Estimates for ideal, clean interfaces

1. cubic CoSi2(110)/Ruddlesden-Popper Ba2ZrS4(001) junction: estimated r²SCAN+rVV10 (remark: this method failed a lab check: work of separation) W_sep 0.96 J/m2